InAs/In0.625Ga0.375P on InP(001) | ML-HSE06 + spin-orbit coupling (remark: this method failed a lab check) | hole barrier from InAs into In0.625Ga0.375P 0.44 eV
a-Si16P14.8O69.1 | ML-r²SCAN+rVV10 (remark: a learned potential made the glass) | modulus of elasticity 58 GPa
VCuSi [P21/c], (001) surface | an ML model of the study of adsorption in HSE06 (starting from r²SCAN's structures) | HSE06 adsorption energy of N -0.71 eV
Au2Cu8Si (51-1) [C2/m, no. 12] | ML-r²SCAN | work function Φ 4.92 eV
Sc2SeS2 [Immm, no. 71], S-site F, in the growth that favours it most | ML-r²SCAN with HSE06 band edges (remark: further charges may be stable) | midgap formation energy 0.38 eV
AlZnAsS (11-20) [R3m, no. 160] | an ML model of the study of adsorption in HSE06 (starting from r²SCAN's structures) | HSE06 adsorption energy of O 0.18 eV
Ti2HfBe2CN4 [R3m, no. 160] | ML-r²SCAN | shear modulus 156 GPa
CoTi on amorphous HfSiO4 | ML-r²SCAN (remark: a learned potential made the glass; this method failed a lab check) | metal gate effective work function 3.98 eV
AlAs/In0.25Al0.75As0.4375P0.5625 heterojunction, pseudomorphic on In0.3125Ga0.6875P(001) | ML-HSE06 + spin-orbit coupling (remark: this method failed a lab check) | hole barrier from AlAs into In0.25Al0.75As0.4375P0.5625 0.11 eV
W3Dy2LiB12 [P6/mmm, no. 191] | ML-r²SCAN | shear modulus 192 GPa
AgRh2La3 [P4/mmm, no. 123] | ML-r²SCAN | enthalpy of formation -0.56 eV atom⁻¹
Ni7CuSc2K21O18 [R3, no. 146] | ML-HSE06 | estimated energy gap 2.53 eV